Predictions of a model fitted to DFT (not simulated directly):

Na6Sn3As2Pb9S18 (P-3)
functional: ML-r²SCAN+rVV10
isotope-pure κ_ph at T = 300 K, averaged over directions (BTE, r2SCAN): 0.5 W/m-K